{"compound": "Cs2NaErCl6", "space_group": "Fm-3m", "system": "Mg on Er's site", "method": "ML-r2SCAN+rVV10 with HSE06 band edges", "remark": "further charges may be stable; 4f levels left out", "(-/0) acceptor level above the valence band [eV]": 1.88}
{"compound": "Al2Dy2NiO11Sr4", "space_group": "C2/m, monoclinic", "system": "Al vacancy (Vac(Al)) diffusion, ion charge: 1, path: the easiest", "method": "ML-r2SCAN on a learned potential's paths", "activation energy for migration [eV]": 2.64}